Estimated by a model fitted to DFT

1. monoclinic zirconium oxide, carbon at the zirconium position complexed with gallium at the zirconium position: ML-HSE (remark: shallow levels aren't counted) (0/-) CTL above the VBM 1.08 eV
2. 4H-carborundum, chlorine at the carbon position complexed with fluorine at the carbon position: estimated HSE binding energy E_b ((Cl(C)-F(C))^{4+} from Cl(C)^{3+} + F(C)^{+}, isolated defects minus complex) -0.14 eV
3. alpha-Al2O3 (R-3c), Cu on Al's site next to Zn on Al's site: ML-HSE (remark: shallow levels aren't counted) (+/0) CTL above the VBM 0.61 eV
4. zinc-blende Si0.5Ge0.5 (F-43m, #216), barium at the germanium position complexed with oxygen at an interstitial site, ordered alloy: ML-HSE binding energy E_b ((Ba(Ge)-O(i))^{-} from Ba(Ge)^{-} + O(i)^{0}, isolated defects minus complex) 0.76 eV
5. wurtzite GaN (P63mc), Mn on Ga's site next to P on N's site: ML-HSE (remark: shallow levels aren't counted) (+/0) CTL above the VBM 1.03 eV
6. wurtzite AlN (P63mc), Na on Al's site next to interstitial Li: surrogate HSE (remark: shallow levels aren't counted) (+/0) CTL above the VBM 0.7 eV
7. rutile tin(IV) oxide, carbon at the oxygen position complexed with antimony at the tin position: ML-predicted HSE binding energy E_b (neutral pair from neutral constituents, isolated defects minus complex) 1.65 eV
8. BeO (P63mc), Zr migration by the vacancy mechanism, wurtzite, on Be's site, paired with a vacancy of Be, charge 0: ML-predicted r²SCAN migration barrier 2.51 eV
9. HfZrO4 (Pc), Fe on Hf's site next to interstitial Cr, an ordered alloy: ML-estimated HSE binding energy E_b (neutral pair from neutral constituents, isolated defects minus complex) 4.02 eV
10. β-trisilicon tetranitride, beryllium at the silicon position complexed with oxygen at the nitrogen position: estimated HSE (remark: shallow levels aren't counted) (0/-) CTL above the VBM 0.53 eV
11. 2H-tungsten(IV) selenide, bromine at the selenium position complexed with lithium at the tungsten position: ML-estimated HSE binding energy E_b (neutral pair from neutral constituents, isolated defects minus complex) 2.35 eV
12. diamond cubic elemental silicon (Fd-3m, #227), substitutional silver dopant complexed with a substitutional tellurium dopant: ML-HSE (remark: shallow levels aren't counted) (2+/+) CTL above the VBM 0.03 eV
13. diamond-cubic Ge (Fd-3m), P on Ge's site next to Se on Ge's site: ML-HSE binding energy E_b ((P(Ge)-Se(Ge))^{2+} from P(Ge)^{+} + Se(Ge)^{2+} + e⁻, isolated defects minus complex) -0.08 eV
14. anatase (titanium(IV) oxide), arsenic at the oxygen position complexed with magnesium at the titanium position: estimated HSE (remark: shallow levels aren't counted) (0/-) CTL above the VBM 2.75 eV
15. beta-Ga2O3 (C2/m), P on O's site next to a vacancy of Ga: surrogate HSE binding energy E_b (neutral pair from neutral constituents, isolated defects minus complex) 5.71 eV
16. zinc-blende ZnTe (F-43m, #216), vacancy-assisted diffusion of substitutional sulfur on tellurium sites, neutral charge state: estimated r²SCAN migration barrier 1.93 eV
17. wurtzite zinc monoxide (P63mc, #186), copper at the zinc position complexed with hafnium at the zinc position: ML-estimated HSE (remark: shallow levels aren't counted) (2+/+) CTL below the CBM 0.66 eV
18. ordered crystalline indium gallium zinc oxide (P2/m, #10), cobalt interstitial migration, 3+ charge state: ML-r²SCAN migration barrier 1.23 eV
19. cubic indium monophosphide (F-43m, #216), rhenium at the indium position complexed with chlorine at an interstitial site: surrogate HSE (remark: shallow levels aren't counted) (+/0) CTL below the CBM 0.41 eV
20. cubic yttrium(III) oxide (Ia-3, #206), calcium at the yttrium position complexed with scandium at the yttrium position: ML-HSE (remark: shallow levels aren't counted) (+/0) CTL above the VBM 0.62 eV
21. zinc-blende aluminium arsenide, zirconium at the aluminum position complexed with vanadium at an interstitial site: ML-predicted HSE binding energy E_b ((Zr(Al)-vanadium(i))^{3+} from Zr(Al)^{+} + vanadium(i)^{2+}, isolated defects minus complex) -0.47 eV
22. h-boron nitride, barium at the boron position complexed with iron at the boron position: estimated HSE binding energy E_b ((Ba(B)-Fe(B))^{-} from Ba(B)^{-} + Fe(B)^{0}, isolated defects minus complex) 0.71 eV
23. diamond-cubic carbon (Fd-3m, #227), vacancy-assisted diffusion of substitutional titanium on carbon sites, 1+ charge state: estimated HSE migration barrier 8.77 eV
24. monoclinic hafnium dioxide (P21/c, #14), vacancy on the hafnium sublattice complexed with a native oxygen interstitial: ML-predicted HSE binding energy E_b ((V(Hf)-O(i))^{0} from V(Hf)^{0} + O(i)^{0}, isolated defects minus complex) 1.94 eV